Predictions of a model fitted to DFT (not simulated directly).

Calculations on amorphous Ge35Se56S9 with ML-r²SCAN+D3 (remark: a learned potential made the glass) yield a formation energy of -0.2 eV atom⁻¹.